formula & space group & system & theory & remark & result \\
\hline
BaTeSe2 & P21/c & (001) surface & ML-r²SCAN+rVV10 & - & ionization potential 4.62 eV \\
orthorhombic Sc$_{2}$SnO$_{4}$ & Pca2$_{1}$ & (0 1 0) surface plane, from the bulk band edges & ML-hybrid DFT (HSE06) & - & ionization potential 5.40 eV \\
cubic Mn$_{7}$Pd & Im$\bar{3}$m & - & ML-DFT (PBEsol) & - & resistivity at 300 K 31.5 μΩ cm \\
Ca2Fe4As3Se9 & Pna21 & - & ML-r²SCAN+rVV10 & - & hole mass 7.4 m_e \\
tetragonal Co$_{2}$Pt & I4/mmm & (1 1 2) surface plane & ML-DFT (r2SCAN) & - & work function 4.71 eV \\
tetragonal Ca$_{4}$As$_{2}$S & I$\bar{4}$2d & at 300 K & ML-DFT (r2SCAN) & - & isotopically pure lattice thermal conductivity 1.88 W/(m K) \\
tetragonal Ba$_{2}$CaZn$_{2}$As$_{2}$F$_{4}$ & I4/mmm & (1 0 5) surface plane & ML-DFT (r2SCAN) & - & ionization potential 3.24 eV \\
orthorhombic SrYIr & Pnma & neutral missing Sr atom, Sr-rich & ML-DFT (r2SCAN) & - & formation energy 1.83 eV \\
ZrCu$_{5}$ on top of InP(001) & - & - & ML-r²SCAN with HSE06 band edges & this method failed a lab check & electron barrier 0.23 eV \\
orthorhombic ScZrNi$_{10}$ & Pmmm & - & ML-DFT (r2SCAN) & - & plasma frequency 4.01 eV \\
Lu2Al3As5 & P-1 & - & ML-r²SCANh & without LO-TO splitting & highest zone-center phonon frequency 374 cm⁻¹ \\
cubic GaP(111)B grown on orthorhombic Ca$_{2}$SnO$_{4}$(010) & - & - & ML-r²SCAN+rVV10 with HSE06 band edges & - & valence offset (film less substrate) 2.28 eV \\
monoclinic ScMg$_{2}$Cu & C2 & - & ML-DFT (r2SCAN) & - & estimated band gap 0.00 eV \\
monoclinic Sc$_{3}$Pd$_{2}$Au$_{2}$ & C2/m & - & ML-DFT (r2SCAN) & - & estimated band gap 0.00 eV \\
triclinic MgZn$_{2}$GaSe$_{4}$ & P$\bar{1}$ & - & ML-hybrid DFT (HSE06) & - & formation energy -0.86 eV per atom \\
ML Bi$_{2}$Te$_{3}$/Pb(100) interface & - & - & ML-r²SCAN+rVV10 & - & unrelaxed work of separation 0.39 J/m² \\